# ML estimates for known or invented materials (not calculations)

compound & space group & functional & result \\
\hline
SrZn$_{2}$SnTe$_{2}$S$_{2}$ & P$\bar{1}$ & ML-r2SCAN+rVV10 & bulk modulus K 37.8 GPa \\
CaAl$_{2}$WN$_{4}$ & P6$_{3}$/mmc & ML-HSE06 & predicted VBM–CBM gap 1.18 eV \\